Values estimated by a neural network for real and hypothetical materials (not simulated directly)

| crystal | symmetry | method | result |
|---|---|---|---|
| Ca2La3YAsP4 | Cmmm | ML-r2SCAN+rVV10 | universal anisotropy 0.59 |
| cubic Ta6VAl | Pm-3, No. 200 | ML-r2SCAN meta-GGA | optical reflectivity R at 633 nm 63.3 % |